Formula, Space group, Theory, Remark, Result
tetragonal Rh5Ta4As5, I-4, ML-DFT (r2SCAN), -, G 59 GPa
tetragonal MnPb2O4, P42/mbc, ML-r2SCANh, -, high-frequency dielectric constant ε∞ 5.5
AuBr(001) (P42/ncm) covered by SrS2(112) (I4/mcm), -, ML-r2SCAN+rVV10 with HSE06 band edges, -, Ev(SrS2) - Ev(AuBr) 1.3 eV
monoclinic Ti4Mn2Co9B5Mo4, Pm, "ML-r2SCAN, quasi-harmonic to first order", -, direction-averaged linear expansion coefficient αL(300 K) computed with the r2SCAN functional 7 ppm/K
Si/In0.4375Al0.5625As0.375P0.625 on Ge(110), -, ML-HSE06+SOC, this method failed a lab check, Ec(In0.4375Al0.5625As0.375P0.625) - Ec(Si) 0.4 eV
SiSeCl2, Pnna, ML-hybrid DFT (HSE06), -, predicted band gap 4.5 eV
tetragonal CaMg2Te3Au, I-4, ML-r2SCAN+rVV10, -, B0 37 GPa
monoclinic GaZn11Zr, C2/m, ML-DFT (r2SCAN), -, room-temperature resistivity 15 μΩ-cm